# Properties predicted by machine learning for real and hypothetical materials (not first-principles results)

When a neutral missing N atom in In2NP (No. 115) (N-rich) is calculated with ML-r2SCAN+rVV10, the defect formation energy is 0.91 eV. We ran ML-r2SCAN+rVV10 on a neutral Cu vacancy in Zr3Cu6HgTe10S3 (Pbam) (Cu-rich) and found that its defect formation energy is 0.85 eV. When a neutral missing Br atom in MgBrP (No. 189) (Br-rich) is calculated with ML-DFT (r2SCAN), the defect formation energy is 3.38 eV. When a neutral Sb vacancy in Sr2LaSb3NO13 (P-3m1) (Sb-rich) is calculated with ML-DFT (r2SCAN), the defect formation energy is 6.17 eV. We ran ML-DFT (r2SCAN) on a neutral missing N atom in Nb6CN (No. 163) (N-rich) and found that its defect formation energy is 3.62 eV. When a neutral missing Mg atom in Mg6InGa (No. 12) (Mg-rich) is calculated with ML-DFT (r2SCAN), the defect formation energy is 0.39 eV. When a neutral Te vacancy in Bi2Te3 (Pnma) (Te-rich) is calculated with ML-r2SCAN+D4, the defect formation energy is 1.49 eV. We ran ML-DFT (r2SCAN) on a neutral missing La atom in LaCuGe3 (No. 107) (La-rich) and found that its defect formation energy is 3.56 eV.